At the ML-r2SCAN+U level, the interchange of one Fe atom and one As atom in As4 Fe2 O13 in P21/c (charge: 0) shows a total energy change on exchanging the positions of two nearby atoms of 1.61 eV. At the ML-r2SCAN meta-GGA level, a-Zr0.74Ti0.18Ni0.08 (remark: a learned potential made the glass; the modulus is about 15% above a fully relaxed glass's) shows a Young's modulus of 67 GPa. According to ML-r2SCAN meta-GGA, Rh9 Ru1 Ti2 in P4/mmm has a bulk resistivity at room temperature of 18.6 μΩ-cm. According to ML-r2SCAN meta-GGA, melt-quenched amorphous In0.17Ge0.29Sb0.05Se0.49 (remark: a learned potential made the glass) has a static relative permittivity of 24.6. According to ML-HSE06 hybrid DFT, C substituting for P (C_{P}) in Ca1 P2 Sr1 in P-62m (remark: further charges may be stable) has a (0/-1) acceptor level above the valence band of 1.01 eV. At the ML-r2SCAN+rVV10 with HSE06 band edges level, the Cs2GeF6(111) (Fm-3m)/WSe2(0001) (P63/mmc) interface shows a VBM of Cs2GeF6 relative to WSe2 of -4.75 eV. At the ML-r2SCAN meta-GGA level, the MoTa–amorphous Al2O3 interface, interfacial oxygen 4.5 nm⁻² (remark: a learned potential made the glass) shows an unrelaxed W_sep of 2.27 J m⁻². According to ML-r2SCAN+U, B4 Cu2 Ge1 O12 Si1 (113) in Fdd2 (from the bulk band edges) has an E_vac − E_VBM of 7.77 eV.